Estimated by a model fitted to DFT

surrogate HSE06 gives a Cd-on-C substitution adjacent to a C vacancy defect (CdC–VC) in 3C-silicon carbide (F-43m) (remark: shallow levels aren't counted) an ε(2+/+) − Ev of 0.63 eV.
ML-HSE06 gives a Mn-on-Hf substitution adjacent to a H interstitial defect (Mn_Hf–H_i) in o-hafnium oxide (Pca21) (remark: shallow levels aren't counted) an ε(2−/3−) − Ev of 4.58 eV.
surrogate HSE06 predicts that Ta on Al's site next to a vacancy of N in wurtzite AlN (P63mc) (remark: shallow levels aren't counted) has an ε(−/2−) − Ev of 5.36 eV.